A fitted model's guesses:

CaB2S4 in Pbcn
functional: ML-r2SCAN meta-GGA
electron effective mass m*: 1.14 m_0

HgFeRhO3 in R3m, (11-20) surface
functional: ML-r2SCAN meta-GGA
ionization potential (IP): 4.82 eV

Fd-3m ZrMo₂(100)/C2/c SrGeO₃(11-1) interface
functional: ML-r2SCAN+rVV10 with HSE06 band edges
remark: this method failed a lab check
electron Schottky barrier: 0.53 eV

MnSnF₄ in P-1, no. 2, (-1 1 4) face
functional: ML-r2SCAN+U
surface energy σ: 0.32 J m-2

melt-quenched amorphous Ga–Se–S (14 at.% Ga, 26 at.% Se and 60 at.% S)
functional: ML-r2SCAN+rVV10
remark: a learned potential made the glass
formation energy per atom: -0.12 eV per atom

InSb in Fm-3m, no. 225, (1 0 0) face
functional: ML-r2SCAN meta-GGA
r²SCAN ΔE_ads(N): 1.38 eV

F-43m AlP(100) on Pbam Bi2Al4O9(010)
functional: ML-r2SCAN+rVV10 with HSE06 band edges
VBM of AlP relative to Bi₂Al₄O₉: 1.96 eV

In₃TmC₄ in R-3m, no. 166, (01-18) face
functional: ML-r2SCAN+rVV10
E_vac − EF: 3.69 eV

amorphous Y56C14H20O10 at 2.481 g/cm³
functional: ML-r2SCAN meta-GGA
remark: a learned potential made the glass
low-frequency dielectric constant: 16.4

Cd₂In₂O₅ in Pmmn, no. 59, Cl substitutional on O, optimal growth conditions for forming the defect
functional: ML-r2SCAN with HSE06 band edges
remark: further charges may be stable
formation energy ΔEf with the Fermi level at the center of the bandgap: -0.23 eV

Mg₈Pt₂Co in Cm, no. 8
functional: ML-r2SCAN meta-GGA
formation energy: -0.35 eV per atom

Pm-3m HfRu(110)/P6₃/mmc Hf(0001) junction
functional: ML-r2SCAN+rVV10
remark: this method failed a lab check
work of separation: 4.58 J m-2

Zn₂AlSbSe₂ in P3m1, no. 156, neutral Se vacancy, Se-rich conditions
functional: ML-r2SCAN+rVV10
defect formation energy: 3.82 eV

a-Fe–Ni–B (58 at.% Fe, 22 at.% Ni and 20 at.% B)
functional: ML-r2SCAN meta-GGA
remark: a learned potential made the glass
density ρ: 7.61 g/cm³

amorphous SiO₂–HfO₂ dielectric stack incorporating a layer of Ga–Li–O with cation fractions of 75% Ga and 25% Li
functional: ML-r2SCAN meta-GGA
remark: a learned potential made the glass; this method failed a lab check; the HfO2 is largely crystalline
shift in threshold voltage: -0.296 V

Zr2Ga8FeNi4Pt4 in F-43m
functional: ML-r2SCAN meta-GGA
formation energy: -0.58 eV per atom